Compound & Space group & Method & Static k value \\
\hline
potassium hypomanganate & Fmm2 & ML-r2SCAN+U and HSE06 & 8.1 \\
KCuNiF6 & F-43m & ML-r2SCAN & 8.5 \\
Ca2In2O5 & Ima2 & ML-r2SCANh & 13.0 \\
thallium indium selenide TlIn₃Se₄ & I422 & ML-r2SCAN & 28.8 \\
CaSbO₂I & Cmcm & ML-r2SCAN & 13.2 \\
RbNa₂ZrPO₆ & I4̄2m & ML-r2SCAN & 9.4 \\
lithium gallium tantalum nitride LiGa₂TaN₄ & Pc & ML-r2SCAN & 10.4 \\
cesium rhodium selenide Cs₃Rh₂Se₄ & C2/c & ML-HSE06 & 10.3 \\
magnesium barium oxide MgBa₃O₄ & Cmmm & ML-r2SCAN & 44.8 \\
Ba₈SiGe₃S₁₆ & Pmn2₁ & ML-r2SCAN and r2SCAN+rVV10 & 11.6 \\
cadmium gallate & I4₁/amd & ML-r2SCAN and HSE06 & 11.4 \\
La₃NpPaP₅O₁₆ & P1̄ & ML-r2SCAN & 13.7 \\